Estimates for ideal, clean interfaces

interface between Pb(001) and MnP-structured PtSi(210) by ML-predicted r2SCAN+rVV10 (remark: this method has passed no lab check, and failed one on pairs that react) => interfacial work of separation 1.37 J/m2
hexagonal Y5Ge3(0001) grown on orthorhombic ThS2(001) by ML-predicted r2SCAN+rVV10 (remark: this method failed a lab check: work of separation) => interfacial work of separation 1.98 J/m2
orthorhombic ZrSi(001) grown on hexagonal SrIn2P2(0001) by ML-predicted r2SCAN+rVV10 (remark: this method failed a lab check: work of separation) => interfacial work of separation 1.96 J/m2
tetragonal FePt(101) grown on cubic SnTe(110) by ML-predicted r2SCAN+rVV10 (remark: this method failed a lab check: work of separation) => interfacial work of separation 1.5 J/m2
tetragonal ZrO2(001) grown on c-BN(100) by ML-predicted r2SCAN+rVV10 => interfacial work of separation 4.43 J/m2
fcc Al(110) grown on rock-salt TbAs(100) by ML-predicted r2SCAN+rVV10 => interfacial work of separation 1.15 J/m2
ferroelectric orthorhombic HfO2(100) grown on rhombohedral InBO3(10-14) by ML-predicted r2SCAN+rVV10 => interfacial work of separation 1.32 J/m2
tetragonal MnIr(112) grown on cubic GaN(110) by ML-predicted r2SCAN+rVV10 (remark: this method failed a lab check: work of separation) => interfacial work of separation 2.53 J/m2